# Predictions of a model fitted to DFT

1. Fr3Rb3Tb4Sc2Te6S6 (C2/m): ML-r²SCAN+rVV10 shifted to the HSE06 gap long-wavelength limit of the optical refractive index n$_{∞}$ 2.4
2. SrLa$_{2}$TeSe$_{5}$ (R$\bar{3}$): ML-r²SCAN+rVV10 shifted to the HSE06 gap long-wavelength limit of the optical refractive index n$_{∞}$ 2.8
3. RaPt$_{3}$S$_{4}$ (R3m): ML-r²SCAN+rVV10 shifted to the HSE06 gap long-wavelength limit of the optical refractive index n$_{∞}$ 2.9
4. NaKHgO2 (P-1): ML-r²SCAN shifted to the HSE06 gap long-wavelength limit of the optical refractive index n$_{∞}$ 1.8
5. PdTiTeO$_{6}$ (P$\bar{3}$1c): ML-r²SCAN shifted to the HSE06 gap long-wavelength limit of the optical refractive index n$_{∞}$ 2.2
6. RbVCl$_{3}$ (P6$_{3}$/mmc): ML-r²SCAN+U+rVV10 shifted to the HSE06 gap long-wavelength limit of the optical refractive index n$_{∞}$ 1.7
7. Ac$_{2}$Cu$_{2}$O$_{5}$ (P4$_{2}$/m): ML-r²SCAN shifted to the HSE06 gap long-wavelength limit of the optical refractive index n$_{∞}$ 2.2
8. Cs$_{2}$TlTaO$_{4}$ (Imm2): ML-r²SCAN shifted to the HSE06 gap long-wavelength limit of the optical refractive index n$_{∞}$ 1.8